Task: estimate the ML-r2SCAN+rVV10 with HSE06 band edges result for the lead(111)/calcium tungstate (112) interface.
Answer: φBn 1.12 eV

Task: estimate the ML-r2SCAN meta-GGA result for the (11-21) surface of Hf6TiSb2 [P-62m].
Answer: work function 3.80 eV

Q: What does ML-r2SCAN+U give for NaPu2TlPbCl6F6 [No. 163]?
A: The enthalpy of formation is -2.71 eV per atom.

Task: estimate the ML-r2SCAN+rVV10 result for the (100) surface of Sr6AlInP6 [Cmce].
Answer: specific surface energy 0.68 J m-2

Task: estimate the ML-HSE06+SOC result for the In0.125Al0.875P/In0.4375Ga0.5625P heterojunction, strained to GaAs (001) (remark: this method failed a lab check).
Answer: band offset CBM(second layer) − CBM(first layer) 0.37 eV

Q: What does ML-HSE06 hybrid DFT give for Ca3PbH2 [Cmcm]?
A: The estimated electronic band gap is 0.54 eV.

Task: estimate the ML model of a dielectric-dependent hybrid+SOC result for Ba0.5Sr0.5Hf0.5Sn0.5O3/SrZrO3 on BiAl0.5Lu0.5O3(001) (remark: this method failed a lab check).
Answer: band offset CBM(second layer) − CBM(first layer) -0.81 eV

Q: What does ML-r2SCAN+rVV10 with HSE06 band edges give for the monolayer zirconium disulfide/titanium ditelluride interface (remark: this method failed a lab check)?
A: The φBn is 0.28 eV.

Task: estimate the ML-r2SCAN meta-GGA result for ZrScCN [No. 65].
Answer: estimated electronic band gap 0.00 eV

Task: estimate the ML-r2SCAN+rVV10 result for La4GeS3 [No. 166].
Answer: bulk modulus B 76 GPa

Q: What does ML-r2SCAN+rVV10 give for amorphous Ge0.59Lu0.23Al0.18O0.718N0.718 (remark: a learned potential made the glass)?
A: The mass per unit volume is 5.81 g/cm³.

Task: estimate the ML-HSE06 hybrid DFT result for Cs2La2PaSe6 [C2/m].
Answer: estimated electronic band gap 2.23 eV

Q: What does ML-r2SCAN+rVV10 with HSE06 band edges give for orthorhombic potassium niobate (100) contacted by cubic gold(100) (remark: this method failed a lab check)?
A: The φBn is 0.80 eV.

Task: estimate the ML-r2SCAN meta-GGA result for Y11Zn12In6Sn [No. 166].
Answer: estimated electronic band gap 0.00 eV

Task: estimate the ML-r2SCAN with HSE06's shift result for amorphous Al32Ga21Sb14Se33 (remark: a learned potential made the glass; this method failed a lab check).
Answer: estimated Eg (Tauc) 1.37 eV

Q: What does ML-r2SCAN meta-GGA give for crystalline ZrSi on amorphous ZrO2 with 2 O/nm² between them (remark: a learned potential made the glass; this method failed a lab check)?
A: The eWF is 3.72 eV.